Values estimated by a neural network for known or invented materials.

With ML-HSE06 + SOC, we obtain for In0.1875Al0.0625Ga0.75N/AlN on Al0.375Ga0.625N(0001) (remark: this method failed a lab check) an electron barrier from the first layer into the second of 1.7 eV.
With ML-HSE06 + SOC, we obtain for the junction between In<sub>0.75</sub>Ga<sub>0.25</sub>As and CdS (substrate: Zn<sub>0.625</sub>Cd<sub>0.375</sub>Se(001)) (remark: this method failed a lab check) an electron barrier from the first layer into the second of 0.1 eV.